Estimates, from a fitted model

Columns: ML-estimated energy gap [eV]; ML-estimated average atomic volume [Å³]
MgFeS3: 1.0 18.46
B4K0.21Si2.79O12: 7.7 11.21
CuMgS2: 1.5 19.04
Sc0.4Ga0.6N: 3.6 12.02
Cu3NbS3.92Se0.08: 2.6 20.4
In0.98Sc0.02AgW2O8: 3.2 12.68
Mg1.92Zn0.08MnO4: 2.4 10.27
Pb3GaTb3S9: 1.8 23.6
Ta1.98Nb0.02Tl4S11: 1.7 25.7
Mn2Sb2O9: 2.1 10.66
AlB25O39: 6.5 9.48
GaTl2HoSe4: 1.6 27.3
HfSe1.73S0.27: 1.2 24.6
SmSb2S4: 1.3 24.2
CuGaEuS3: 2.2 21.2
Bi1.92Y0.08O3: 3.0 16.42
In3K5Ge6Sb6O28: 3.6 15.82
V2YbEuO8: 3.5 13.51
Lu0.4Tm0.6PO4: 8.3 11.70
PdK2Te2Se6: 1.4 29.2
Lu0.11Pr0.89VO4: 3.4 14.48
BiTe0.98Se0.02Br: 0.56 34.1
Li0.98InAg0.02S2: 3.4 22.5
RuIn2.92Zn0.08: 0.28 22.1
W3ZnCoO8: 1.5 10.89
Pb3Er3Cs4GeI21: 2.5 44.9
BiK3Ge3H2O10: 3.6 15.06
AgAl0.19Ga0.81O2: 2.6 12.12
PtSe0.95Te0.05: 0.8 20.0
N2H8CuI4: 1.7 17.60
WSe1.9Te0.1 (P-6m2): 1.6 20.6
Ag3S0.95Se0.05Br: 1.0 22.1